Values estimated by a neural network:

| crystal | space group | case | method | result |
|---|---|---|---|---|
| SrPdO3 | R-3 | at 300 K | ML-r²SCAN+U | monoisotopic lattice thermal conductivity 6.6 W/(m K) |
| NaLiZnS2 | P3m1, No. 156 | - | ML-r²SCAN+D4 | κL (avg., isotopically pure, 300 K, r2SCAN-BTE) 3.3 W/(m K) |
| KAc2SbTe2 | P-3m1 | temperature: 300 | ML-r²SCAN+rVV10 | κL (avg., isotopically pure, 300 K, r2SCAN-BTE) 2.78 W/(m K) |
| Th3Be2Fe12P40 | Im-3, No. 204 | for T = 300 K | ML-r²SCAN+rVV10 | monoisotopic lattice thermal conductivity 13.5 W/(m K) |
| BaAl4P2O12 | I4/m | at 300 K | ML-DFT-r2SCAN | monoisotopic lattice thermal conductivity 10.9 W/(m K) |
| Y2Mn2O5 | P-4m2, No. 115 | - | ML-DFT-r2SCAN | κL (avg., isotopically pure, 300 K, r2SCAN-BTE) 4.4 W/(m K) |
| Ba3Cu3Mo6S12O10 | P1, No. 1 | for T = 300 K | ML-DFT-r2SCAN | monoisotopic lattice thermal conductivity 1.31 W/(m K) |
| Ca2TaN3 | C2/c | - | ML-DFT-r2SCAN | κL (avg., isotopically pure, 300 K, r2SCAN-BTE) 5.2 W/(m K) |
| CsTeS3 | P2_1/c, No. 14 | - | ML-r²SCAN+rVV10 | κL (avg., isotopically pure, 300 K, r2SCAN-BTE) 0.54 W/(m K) |
| HgZn4Te5 | R3m, No. 160 | - | ML-r²SCAN+rVV10 | κL (avg., isotopically pure, 300 K, r2SCAN-BTE) 2.92 W/(m K) |
| TiPtGe | F-43m, No. 216 | - | ML-r²SCAN+rVV10 | κL (avg., isotopically pure, 300 K, r2SCAN-BTE) 30.1 W/(m K) |
| LaMn3Rh4O12 | Im-3, No. 204 | for T = 300 K | ML-r²SCAN+U | monoisotopic lattice thermal conductivity 16.3 W/(m K) |
| LiPa2TaO8 | P-1, No. 2 | - | ML-DFT-r2SCAN | κL (avg., isotopically pure, 300 K, r2SCAN-BTE) 3.4 W/(m K) |
| LaSc3Se6 | R-3, No. 148 | - | ML-r²SCAN+rVV10 | κL (avg., isotopically pure, 300 K, r2SCAN-BTE) 1.73 W/(m K) |
| NaNiIrF6 | P-31c, No. 163 | for T = 300 K | ML-r²SCAN+U | monoisotopic lattice thermal conductivity 3.3 W/(m K) |
| Ca3SbN | P6_3/mmc, No. 194 | for T = 300 K | ML-r²SCAN+rVV10 | monoisotopic lattice thermal conductivity 4.9 W/(m K) |
| Sr3Te2O9 | P6_3/mmc, No. 194 | for T = 300 K | ML-DFT-r2SCAN | monoisotopic lattice thermal conductivity 1.55 W/(m K) |
| Sr3CaNb2N6 | Cmce | temperature: 300 | ML-DFT-r2SCAN | κL (avg., isotopically pure, 300 K, r2SCAN-BTE) 2.58 W/(m K) |
| Fr2NpF6 | P-3m1, No. 164 | for T = 300 K | ML-DFT-r2SCAN | monoisotopic lattice thermal conductivity 1.02 W/(m K) |
| Cd3HgTe4 | I-42m, No. 121 | for T = 300 K | ML-r²SCAN+rVV10 | monoisotopic lattice thermal conductivity 1.20 W/(m K) |
| PHF4 | P2_1/c, No. 14 | for T = 300 K | ML-r²SCAN+rVV10 | monoisotopic lattice thermal conductivity 1.26 W/(m K) |
| Si9Se2 | P-4m2, No. 115 | for T = 300 K | ML-r²SCAN+rVV10 | monoisotopic lattice thermal conductivity 23.5 W/(m K) |
| Rb2Cd5P4 | I4_1/amd, No. 141 | - | ML-DFT-r2SCAN | κL (avg., isotopically pure, 300 K, r2SCAN-BTE) 0.97 W/(m K) |
| BaMg5As4 | P-3m1, No. 164 | for T = 300 K | ML-DFT-r2SCAN | monoisotopic lattice thermal conductivity 1.53 W/(m K) |